# Output of a DFT surrogate for materials that may not exist

crystal, symmetry, theory, remark, estimated V(∂E_g^dir/∂V) [eV]
Au₂FeGaO₄, #164, ML-r2SCAN meta-GGA, -, -0.5
CsHgBr3, P3121, ML-r2SCAN+rVV10, -, 3.3
KGaHf₄, #62, ML-r2SCAN+rVV10, -, 0.1
HgAl4P4S, R3m, ML-r2SCAN+rVV10, -, -0.1
InRhCl₆, #3, ML-r2SCAN+rVV10, -, 0.3
CaSr2SnO5, Immm, ML-r2SCAN meta-GGA, -, -6.4
LiAg₃Te₂, #14, ML-r2SCAN meta-GGA, -, -0.9
NaSrBO₃, #12, ML-r2SCAN meta-GGA, -, -6.0
RuAsS₃, #14, ML-r2SCAN+rVV10, -, 0.9
Li₂CaNb₂O₇, #139, ML-r2SCAN meta-GGA, -, -0.7
Na2PbCl4, Pnma, ML-r2SCAN meta-GGA, -, 0.5
Rb₂K₂TeO₅, #136, ML-r2SCAN meta-GGA, -, -3.3
CdVO₄, #36, ML-r2SCAN meta-GGA, -, 0.4
SrAgAuTe₂, #67, ML-r2SCAN+rVV10, -, 3.0
ordered GaSb₀.₃₇₅As₀.₃₇₅P₀.₂₅, #5, ML-r2SCAN meta-GGA, -, -7.0
Bi₃InO₆, #36, ML-r2SCAN meta-GGA, -, 1.5
BiNiTaO6, P42nm, ML-r2SCAN+U, -, -2.6
K₃LaF₆, #147, ML-r2SCAN+U, -, -3.6
Pb₂In₂O₇, #227, ML-r2SCAN meta-GGA, -, -4.4
Tm₅Re₂O₁₂, #12, ML-r2SCAN meta-GGA, 4f levels left out, 0.3
CdAlPS, #160, ML-r2SCAN+rVV10, -, -2.7
Ba4Se3F2, C2/m, ML-r2SCAN+rVV10, -, 1.2
ordered Ba₀.₂₅Sr₀.₇₅Te, #221, ML-r2SCAN+rVV10, -, 2.3
Rb₂S₅, #19, ML-r2SCAN+rVV10, -, 0.3